{"compound": "Ba2V6O15(TeO3)2", "space_group": "C2/m", "method": "ML-DFT-HSE06", "ε_∞": 4.01}
{"compound": "Sc3AlTe6", "space_group": "R3", "method": "ML-r2SCAN+rVV10", "shear modulus G [GPa]": 23.2}
{"compound": "Sc2Zn4SiBN7", "space_group": "C2/c", "system": "C_N", "method": "ML-DFT-HSE06", "remark": "further charges may be stable", "(0/−) charge transition level above the VBM [eV]": 0.76}
{"compound": "amorphous Nb24.5P4.7O66.6N4.2", "method": "ML-DFT-r2SCAN", "remark": "a learned potential made the glass", "static dielectric constant ε_0": 20.4}